Compound	Symmetry	Case	Functional	Remark	Result
orthorhombic CaNiIn5	Ibam	neutral missing In atom, indium-rich environment	ML-GGA-PBEsol	-	formation enthalpy 0.62 eV
monoclinic Ag3ZnF6(001) slab	P21/c	from the bulk band edges	ML-r²SCAN	-	ionization energy 6.61 eV
tetragonal ordered BeSe0.5S0.5	P-42c	-	ML-HSE	-	estimated Eg 3.58 eV
ZrC(100)/HfS2(0001) Schottky contact	-	-	ML-r2SCAN+rVV10 with HSE06 band edges	this method failed a lab check	Schottky barrier height for electrons 0.23 eV
F-terminated diamond(110)/ZrCr2 interface	-	-	ML-r²SCAN	-	energy per unit interface area -3.41 J m-2
Pd4Pt7Sb	C2/m	-	ML-r²SCAN	-	shear elastic modulus 48.8 GPa
La2ZrTe5	Pnma	La and Zr on each other's sites, charge: 0	ML-r²SCAN	-	E_f (close antisite pair) 1.51 eV
tetragonal Sc16RhAl47	I4/mmm	-	ML-r²SCAN	-	estimated Eg 0.00 eV
hexagonal MnFeSi(10-10) slab	P-62m	-	ML-r²SCAN	-	surface energy σ 2.24 J m-2
amorphous 85.1SiO2·10.9La2O3·4Ta2O5	-	-	ML-r²SCAN	a learned potential made the glass	estimated energy gap including band tails 4.34 eV
orthorhombic CrSn7O16(001) slab	Immm	from the bulk band edges	ML-r²SCAN	-	ionization energy 7.15 eV
monoclinic Mg8Ta3Ag3Se9S14	P21/m	-	ML-HSE	-	estimated Eg 1.41 eV